| crystal | symmetry | system | functional | variation of the total magnetic moment [Bohr magnetons] |
|---|---|---|---|---|
| Zr7Ta | Im-3m | neutral Ta vacancy, Ta-rich limit | ML-DFT-r2SCAN | 0.01 |
| C4H20MnN4Te2 | C2/c | neutral H vacancy, H-rich limit | ML-r²SCAN+rVV10 | 1.00 |
| Zr12Rh4C3N3 | C2/m | neutral C vacancy, C-rich limit | ML-DFT-r2SCAN | 0.00 |
| Rb2AcCeO6 | Fm-3m | neutral Ac vacancy, Ac-rich limit | ML-DFT-r2SCAN | 1.22 |
| Hf4ON3 | Pm-3m | neutral N vacancy, N-rich limit | ML-DFT-r2SCAN | 0.00 |
| GaTaO4 (gallium tantalate) | Pbcn | neutral Ta vacancy, Ta-rich limit | ML-DFT-r2SCAN | 1.00 |
| Sc2TiNi3 | Immm | neutral Sc vacancy, Sc-rich limit | ML-DFT-r2SCAN | 0.00 |
| NaLa(SeO4)2 | P-1 | neutral O vacancy, O-rich limit | ML-DFT-r2SCAN | 0.01 |
| Ba2GdMoO6 | P-1 | neutral Ba vacancy, Ba-rich limit | ML-r²SCAN+U | 0.07 |
| Ca2Lu2O5 | Pnma | neutral Lu vacancy, Lu-rich limit | ML-DFT-r2SCAN | 1.01 |
| Rb2CdO2 | Pbcn | neutral Rb vacancy, Rb-rich | ML-DFT-r2SCAN | 1.02 |
| Nb5Cu3B | P63/mcm | neutral Nb vacancy, Nb-rich | ML-DFT-r2SCAN | -0.01 |
| HfPdO4 | I41/amd | neutral Hf vacancy, Hf-rich | ML-DFT-r2SCAN | 1.89 |
| GaCo2InN | Cmcm | neutral Ga vacancy, Ga-rich limit | ML-DFT-r2SCAN | 0.02 |
| Sc2AlRh5B2 | P4/mbm | neutral B vacancy, B-rich limit | ML-DFT-r2SCAN | 0.00 |
| Ag3CTe3S | R3m | neutral C vacancy, C-rich limit | ML-DFT-r2SCAN | 0.00 |